The following values are all machine-learning estimates of the named functional's results, rather than calculations or measurements. Some random noise has been added.

If ML-estimated HSE06 is used for one Ge atom in place of a host Te atom paired with one Cr atom adsorbed on the sheet at nearest-neighbour distance in monolayer MoTe2, the resulting pair binding strength (energy by which the neutral pair lies below its separate neutral constituents) is 1.6 eV.
For the nearest-neighbour pair of a single As atom replacing O and interstitial Zn in TiO2 (I41/amd), the ML-estimated HSE06 pair binding energy (neutral charge states, negative if unbound) is 1.7 eV.
The ML-estimated HSE06 binding energy for an extra O atom on the monolayer paired with one Cu atom adsorbed on the sheet at nearest-neighbour distance in monolayer MoS2 (remark: all defects neutral) is about 1.3 eV.
In this work, the defect-pair binding energy for the nearest-neighbour pair of interstitial Ag and Ti at an interstitial site in rhombohedral LaAlO3 (remark: all defects neutral) at the ML-estimated HSE06 level is 0.4 eV.
Next is one Pd atom in place of a host Si atom directly beside Re at a site normally held by Si in Si2N2O (Cmc21), where ML-estimated HSE06 puts the neutral binding energy (referenced to the two isolated neutral defects, positive if pairing is favoured) at 3.50 eV.
ML-estimated HSE06 puts the pair binding energy for a complex of a single N atom replacing O and one P atom in place of a host Zn atom at nearest-neighbour separation in ZnO (P63mc) (remark: all defects neutral) at 3.24 eV.
Here the neutral-state binding energy for a complex of F substituting for S and a single Cl atom replacing S at nearest-neighbour separation in zinc-blende ZnS is given by ML-estimated HSE06 as 0.8 eV.
Q: What is the ML-estimated HSE06 defect-defect binding energy for the 1NN complex of a single Al atom replacing Cu with a single Ta interstitial in cuprite Cu2O (remark: all defects neutral)? A: 0.9 eV.
